Machine-learning estimates, not calculations

With ML-r2SCAN+rVV10, we obtain for a film of ZnSe (100) on LiF (100) a W_sep of 0.37 J m⁻².
Calculations on a film of K2SO4 (100) on Cu2ZnGeSe4 (103) with ML-r2SCAN+rVV10 yield a W_sep of 0.47 J m⁻².
With ML-r2SCAN+rVV10, we obtain for a film of ZnTe (100) on Mg3NF3 (100) a W_sep of 0.84 J m⁻².
Calculations on a film of NdCd (110) on Pt3Si (10-1) with ML-r2SCAN+rVV10 yield a W_sep of 3.39 J m⁻².
Calculations on a film of LaZn5 (0001) on PdSb2 (100) with ML-r2SCAN+rVV10 yield a W_sep of 1.76 J m⁻².
With ML-r2SCAN+rVV10, we obtain for P4/mmm CoPt(101) on C2/c Pd5B2(201) a W_sep of 3.33 J m⁻².
With ML-r2SCAN+rVV10, we obtain for I4/mcm Mo5Ge3(101) on Pbam Ca2SnO4(010) (remark: this method failed a lab check: work of separation) a W_sep of 2.34 J m⁻².
With ML-r2SCAN+rVV10, we obtain for a film of Cu6Sn5 (100) on Ir (111) a W_sep of 3.33 J m⁻².
Calculations on a film of NbAs2 (001) on MgTa2O6 (101) with ML-r2SCAN+rVV10 (remark: this method failed a lab check: work of separation) yield a W_sep of 1.09 J m⁻².
Calculations on Pm-3n V3Sn(100) on R-3c Zr3O(10-11) with ML-r2SCAN+rVV10 yield a W_sep of 3.52 J m⁻².
Calculations on a film of RuAs2 (010) on rhombohedral Ga2O3 (01-12) with ML-r2SCAN+rVV10 yield a W_sep of 0.95 J m⁻².
With ML-r2SCAN+rVV10, we obtain for a film of Li (110) on NbB (111) a W_sep of 2.22 J m⁻².
With ML-r2SCAN+rVV10, we obtain for a film of Ti2InN (0001) on Fe (111) a W_sep of 4.55 J m⁻².
With ML-r2SCAN+rVV10, we obtain for a film of WO3 (001) on ZrCoBi (100) a W_sep of 1.48 J m⁻².
Calculations on K(110) on V-ended V3Si(001) (A15 structure) with ML-r2SCAN+rVV10 (remark: this method has passed no lab check, and failed one on pairs that react) yield a W_sep of 0.91 J m⁻².
Calculations on a film of CuAu3 (111) on Ge (100) with ML-r2SCAN+rVV10 (remark: this method failed a lab check: work of separation) yield a W_sep of 1.83 J m⁻².